1. a-Sn0.66Ga0.21Zn0.08In0.05O1.79: ML-r²SCAN+rVV10 (remark: a learned potential made the glass) gravimetric density 6.3 g cm⁻³
2. Ta7GaO19 in P-6c2, at a temperature of 300 K: ML-DFT (r2SCAN) κ_L (isotopically pure) 1.7 W/(m K)